At the ML-r²SCAN+rVV10 level, AgSbP$_{2}$S$_{6}$ in bilayer form (remark: this method failed a lab check) shows an interfacial work of separation of 0.27 J m-2.
At the ML-r²SCAN+rVV10 level, InS in bilayer form (remark: this method failed a lab check) shows an interfacial work of separation of 0.24 J m-2.
According to ML-r²SCAN+rVV10, bilayer ScBr3 (remark: this method failed a lab check) has an interfacial work of separation of 0.18 J m-2.
At the ML-r²SCAN+rVV10 level, TaFeTe$_{4}$ in bilayer form (remark: this method failed a lab check) shows an interfacial work of separation of 0.36 J m-2.